Estimates, from a fitted model

Columns: ML-estimated E_g [electron-volts]; ML-estimated formation enthalpy per atom [eV/atom]; ML-estimated melting temperature [K]; ML-estimated Debye characteristic temperature [K]
In0.8Y0.2N 1.6, -0.44, 1788, 390
K3PW3O13 3.4, -2.39, 1107, 300
MoSe1.7Mn0.3 0.75, -0.68, 1430, 240
Cu(MnO4)2 1.4, -1.00, 589, 260
NaMgAs0.97P0.03 1.3, -0.74, 1314, 340
RbYMn3Te3O12 3.0, -1.94, 1322, 330
K2In2.8Ga0.2AgSe6 1.8, -0.84, 1021, 170
Na4PbSe3 1.9, -0.99, 1102, 210
AgInO1.19S0.81 1.7, -0.97, 1314, 240
K2Sn(AgS2)2 2.5, -0.78, 1002, 190
K2Au(BrO3)5 2.9, -0.34, 521, 210
RbLiCoO2 2.4, -1.60, 1191, 290
Nd2CdS4 2.4, -1.88, 1707, 240
Ga2PtSe4 1.5, -0.65, 1253, 210
cubic PbI4 (lead(IV) iodide) (Pa-3) 1.6, -0.32, 523, 97
Ba5Pt2O7 1.7, -2.34, 1867, 270
K3PbBr5 3.7, -1.63, 770, 140
LaTmSe3 1.5, -2.17, 1818, 230
Pb0.03Hg0.97I2 2.6, -0.35, 570, 92
CsY5Cd4S12 2.7, -1.76, 1577, 250
orthorhombic CsSnI0.74Br2.26 (Pnma) 1.8, -1.27, 707, 130
Ba3MgGeO6 4.7, -2.87, 1785, 350
Yb2HgS4 2.1, -1.57, 1587, 210
Rb2CuGa3O6 2.8, -1.94, 1456, 330